Values estimated by a neural network for real and hypothetical materials:

According to ML-r2SCAN+rVV10, C28H26Au2N6S4 (P-1) has an estimated smallest direct gap of 2.04 eV.